Output of a DFT surrogate for known or invented materials.

We ran ML-r2SCAN on the (101) surface of tetragonal La2W2N5 (P4/mmm, #123) and found that its E_surf is 1.33 J/m².